Machine-learning estimates, not calculations

Task: estimate the ML-r2SCAN result for the interstitial Sb atom with charge 0 in silicon.
Answer: kinetic barrier to long-range diffusion 0.83 eV

Q: What does surrogate r2SCAN give for substitutional Fe on the Be sublattice diffusing with a Be vacancy in charge state 0 in wurtzite BeO?
A: The migration enthalpy is 2.41 eV.

Q: What does surrogate HSE06 give for Al on the In site paired with a N interstitial in InGaZnO4 (P2/m) (an ordered alloy)?
A: The charge-conserving binding energy for Al_In(0) + N_i(+2) → Al_In–N_i(+2) is 0.68 eV.

Q: What does surrogate r2SCAN give for vacancy-mediated Sr_C (V_C partner) in the 0 charge state in C (diamond-cubic)?
A: The migration energy is 9.1 eV.

Q: What does ML-estimated HSE06 give for Nb at a site normally held by B paired with one Be atom in place of a host B atom at nearest-neighbour distance in cubic BAs (remark: shallow levels aren't counted)?
A: The ε(+1/0) measured down from the conduction band edge is 0.9 eV.

Q: What does ML-estimated HSE06 give for a F_i interstitial next to an extra, interstitial iron atom in cubic BN (remark: shallow levels aren't counted)?
A: The 0/-1 charge-state transition energy above the VBM is 5.04 eV.

Task: estimate the surrogate HSE06 result for a single O interstitial next to a single Cu interstitial in m-HfO2 (remark: shallow levels aren't counted).
Answer: 0/-1 charge-state transition energy above the VBM 2.96 eV

Task: estimate the ML-HSE06 result for a complex of a Mg_Ga substitution and a Cl_i interstitial in beta-Ga2O3 (remark: shallow levels aren't counted).
Answer: charge transition level (-1/-2) below the conduction band minimum 0.23 eV

Task: estimate the ML-HSE06 result for the W-on-Ga substitution next to Te occupying one P site in zinc-blende GaP.
Answer: fixed-charge binding energy for Te_P(+1) + W_Ga(+1) → Te_P–W_Ga(+2) -0.12 eV

Q: What does ML-HSE06 give for the Sc_Si substitutional defect next to Li on the Si sublattice in beta-Si3N4 (P63/m) (remark: shallow levels aren't counted)?
A: The E(0/-1) − E_VBM is 0.96 eV.

Task: estimate the surrogate HSE06 result for a single Cu interstitial next to the B-on-Si substitution in low quartz (SiO2).
Answer: binding energy (positive if they attract) (B_Si(0) + Cu_i(+1) → B_Si–Cu_i(+1)) 2.52 eV

Q: What does ML-HSE06 give for Y occupying one Ti site directly beside the Te-on-O substitution in rutile TiO2?
A: The fixed-charge binding energy for Te_O(+6) + Y_Ti(-1) → Te_O–Y_Ti(+5) is 0.61 eV.

Q: What does ML-HSE06 give for Li on the La site beside C at a La site in hexagonal La2O3 (remark: shallow levels aren't counted)?
A: The CBM-referenced depth of ε(-5/-7) is 0.62 eV.

Task: estimate the estimated HSE06 result for interstitial Fe diffusion in Al2O3 (C2/m) (θ-phase, charge +2).
Answer: long-range migration barrier 0.55 eV

Q: What does estimated HSE06 give for S migration by the interstitial mechanism in ZrSiO4 (I41/amd) (zircon-type, charge 0)?
A: The long-range migration barrier is 0.4 eV.

Q: What does ML-estimated HSE06 give for As on C's site next to Mg on C's site in 4H-SiC?
A: The complex binding energy with E_F at the conduction band's bottom is 0.74 eV.

Q: What does ML-predicted HSE06 give for C on O's site next to interstitial Na in wurtzite ZnO (P63mc)?
A: The fixed-charge binding energy for C_O(-1) + Na_i(+1) → C_O–Na_i(0) is 0.77 eV.

Q: What does ML-estimated HSE06 give for a single Ga atom replacing O in the first coordination shell of a single C atom replacing Y in bixbyite Y2O3 (remark: shallow levels aren't counted)?
A: The charge transition level (+6/+4) below the conduction band minimum is 4.34 eV.

Q: What does ML-HSE06 give for Sb in place of one Ge atom beside B on the Si site in zinc-blende SiGe (F-43m) (an ordered alloy)?
A: The neutral-state association energy is 1.61 eV.

Task: estimate the surrogate HSE06 result for a vacant N site with substitutional C on the Al site as its nearest neighbour in w-AlN (remark: shallow levels aren't counted).
Answer: +4/+2 transition level relative to the CBM (downward) 4.85 eV

Q: What does surrogate HSE06 give for the Ni_i defect directly beside S on the O sublattice in rhombohedral perovskite LaAlO3?
A: The association energy for S_O(0) + Ni_i(0) → S_O–Ni_i(0) is 0.46 eV.

Q: What does surrogate HSE06 give for Mn_int with charge +4 in Sc2O3 (Ia-3) (bixbyite)?
A: The migration barrier is 1.85 eV.

Q: What does ML-predicted HSE06 give for Sn on Zr's site next to Zn on Zr's site in monoclinic ZrO2?
A: The binding energy for E_F pinned at the conduction band's bottom is -0.31 eV.

Task: estimate the ML-predicted HSE06 result for Mn in place of one Hf atom paired with substitutional W on the Hf sublattice in Hf0.5Zr0.5O2 in hafnia's polar orthorhombic form, with Hf and Zr in alternate (001) planes (remark: shallow levels aren't counted).
Answer: transition level below conduction band (-5/-6) 0.16 eV